Task: estimate the ML-r2SCAN+rVV10 result for zirconium tin oxide glass (Sn/(Zr+Sn) = 0.07) (remark: a learned potential made the glass).
Answer: formation energy -3.5 eV/atom

Task: estimate the ML-r²SCAN result for the (001) face of tetragonal Sr3Co2N3 [I4/mmm].
Answer: surface energy 0.7 J/m2